Approximate values from a learned model for real and hypothetical materials (not calculations).

## K2O19Si4Ti4Zn2 (space group No. 5)
ML-r2SCAN and HSE06 results
high-frequency dielectric constant: 3.37

## CdAl2S4 (space group Pnma)
ML-DFT (r2SCAN) results
high-frequency dielectric constant: 5.34

## Cs3PdF5 (space group P4/mbm)
ML-DFT (r2SCAN) results
r2SCAN-calculated ε_inf: 2.45

## Sr2HfO4 (space group Pbca)
ML-DFT (r2SCAN) results
high-frequency dielectric constant: 3.79

## Hf6O19PbSnSr4 (space group No. 12)
ML-r2SCAN0 results
high-frequency dielectric constant: 3.88

## CuSnF6 (space group P-1)
ML-DFT (r2SCAN) results
r2SCAN-calculated ε_inf: 2.49

## SbAl2Se4 (space group P4/nnc)
ML-hybrid DFT (HSE06) results
high-frequency dielectric constant: 7.14

## CoNiO4Pt (space group No. 74)
ML-hybrid DFT (HSE06) results
high-frequency dielectric constant: 5.57

## Cu2GeMgTe4 (space group No. 121)
ML-HSEsol results
high-frequency dielectric constant: 10.0

## (CO2)2(SO3) (space group C2)
ML-hybrid DFT (HSE06) results
high-frequency dielectric constant: 2.25

## MnO2Zn (space group No. 33)
ML-hybrid DFT (HSE06) results
high-frequency dielectric constant: 3.82

## GaN5O14 (space group No. 82)
ML-DFT (r2SCAN) results
r2SCAN-calculated ε_inf: 2.44

## Na5Mg6Be4Al5S20 (space group Cm)
ML-DFT (r2SCAN) results
r2SCAN-calculated ε_inf: 3.92

## BiHHgSe2 (space group No. 62)
ML-DFT (r2SCAN) results
r2SCAN-calculated ε_inf: 11.0

## AsBiSe2Te (space group No. 147)
ML-DFT (r2SCAN) results
r2SCAN-calculated ε_inf: 16.8

## Ga4SnSb2Se (space group P-1)
ML-DFT (r2SCAN) results
high-frequency dielectric constant: 16.1

## Ca2GaN4Sb (space group No. 4)
ML-DFT (r2SCAN) results
high-frequency dielectric constant: 5.36

## Ba2Y2Mg3NiO11 (space group P2/c)
ML-hybrid DFT (HSE06) results
high-frequency dielectric constant: 4.72

## AgGaS4Zn2 (space group No. 82)
ML-DFT (r2SCAN) results
r2SCAN-calculated ε_inf: 5.87

## Mg19N10S2Si (space group No. 194)
ML-DFT (r2SCAN) results
r2SCAN-calculated ε_inf: 6.40

## ordered RbLuSe0.25S1.75 (space group No. 2)
ML-hybrid DFT (HSE06) results
high-frequency dielectric constant: 4.47

## Br3Co2H2KSn (space group No. 62)
ML-DFT (r2SCAN) results
high-frequency dielectric constant: 4.89

## K3MgNb3O24W4Zr (space group No. 3)
ML-DFT (r2SCAN) results
high-frequency dielectric constant: 4.27

## Ba2FeHgLaO6 (space group No. 4)
ML-DFT (r2SCAN) results
high-frequency dielectric constant: 4.47